Estimates, from a fitted model

ML-estimated elastic constant C11 [GPa]:
K0.3O0.7 33
Fe0.6Cu0.4 190
Al2 Mn3 Si3 Te12 56
Cl6 Se1 Tl2 26
V0.65Cr0.35 (space group Im-3m) 310
Rb1 Ru3 170
Ru0.95Ni0.05 526
Os1 Ru1 V1 450
rubidium tin trichloride (space group P6_3/mmc) 26
Co0.99Mn0.01O2H2 130
Ce1 O4 Sm1 360
BaNaF3 100
Mn3 N1 250
Ag1 Cd1 Cl3 49
GdAl1.4Ga0.6 150
O14 Si1 Sn1 V4 110